Calculated results with some random noise added

crystal  symmetry  system  method  binding energy (positive if they attract) (In_Hf(-1) + Sr_Hf(-2) → In_Hf–Sr_Hf(-3)) [eV]
monoclinic HfO2  P21/c  first-neighbour pair formed by In substituting for Hf and one Sr atom in place of a host Hf atom  approximate HSE06  -0.08